Surrogate-model predictions

* 4H-carborundum, vanadium at an interstitial site adjacent to Si-site Mg: ML-DFT-HSE06 association energy for (Mg_Si–vanadiumᵢ)²⁺ from Mg_Si⁰ + vanadiumᵢ²⁺ (> 0 is attractive) 2.47 eV
* monoclinic HfO2, Be substituting for Hf and an extra Cr atom between lattice sites on neighbouring sites: surrogate HSE06 binding energy associated with Be_Hf(-2) + Cr_i(+1) → Be_Hf–Cr_i(-1) 1.89 eV
* HfZrO4 (Pc), Zn at a Zr site next to a missing O atom, an ordered alloy: ML-estimated HSE06 fixed-charge binding energy (q = 0) 1.74 eV
* monoclinic ZrO2, Ta at a site normally held by Zr with P on the O sublattice as its nearest neighbour: surrogate HSE06 binding energy (positive if they attract) (P_O(+3) + Ta_Zr(+1) → P_O–Ta_Zr(+4)) -0.27 eV
* h-BN (P63/mmc), Fe_B-Li_i complex: ML-HSE06 binding energy, neutral complex from neutral partners 3.96 eV
* diamond cubic Si (Fd-3m), As_Si-Cu_i complex: ML-HSE06 binding energy with pair and constituents neutral 0.43 eV
* θ-Al2O3, Nb_Al substitution next to a Mn atom at an interstitial site: surrogate HSE06 neutral-state association energy 0.83 eV
* zinc-blende GaAs, substitutional W on the Ga site in the first coordination shell of substitutional In on the Ga site: ML-predicted HSE06 binding energy for In_Ga(0) + W_Ga(+2) → In_Ga–W_Ga(+2) 0 eV
* molybdenite (MoS2) (P63/mmc), single As atom replacing Mo with Mg substituting for Mo as its nearest neighbour: ML-HSE06 neutral-state association energy 0.87 eV
* hexagonal GaN, complex of molybdenum replacing a gallium atom and a S_N substitution: estimated HSE06 energy gain upon Mo_Ga(0) + S_N(+1) → Mo_Ga–S_N(+1) 0.37 eV